| Compound | Theory | Remark | Separation work [J m⁻²] |
|---|---|---|---|
| 2L-TiVS4 | ML-r2SCAN+rVV10 | this method failed a lab check | 0.344 |
| 2L-NbS4Cl | ML-r2SCAN+rVV10 | this method failed a lab check | 0.254 |
| 2L-GaTiTe | ML-r2SCAN+rVV10 | this method failed a lab check | 0.398 |
| 2L-Ta3SiSe6 | ML-r2SCAN+rVV10 | this method failed a lab check | 0.359 |
| bilayer La2GeI2 (space group 166) | ML-r2SCAN+rVV10 | this method failed a lab check | 0.197 |
| bilayer GaAs | ML-r2SCAN+rVV10 | this method failed a lab check | 0.336 |
| 2L-CdS2 | ML-r2SCAN+rVV10 | this method failed a lab check | 0.389 |
| 2L-ZrHgTeO6 | ML-r2SCAN+rVV10 | this method failed a lab check | 0.459 |
| 2L-Nb3SeCl7 | ML-r2SCAN+rVV10 | this method failed a lab check | 0.240 |
| 2L-CrCuTi2S6 | ML-r2SCAN+rVV10 | this method failed a lab check | 0.359 |
| 2L-Sr(OK)2(K2O) | ML-r2SCAN+rVV10 | this method failed a lab check | 0.383 |
| 2L-CdBr2 | ML-r2SCAN+rVV10 | this method failed a lab check | 0.185 |